Predictions of a model fitted to DFT for real and hypothetical materials.

tetragonal Cu₂CdSiTe₄(110)/rhombohedral RbPrSe₂(0001), coincidence cell 3 | ML-r²SCAN+rVV10 with HSE06 band edges (remark: 4f levels left out) | Ev(Cu₂CdSiTe₄) - Ev(RbPrSe₂): -0.69 eV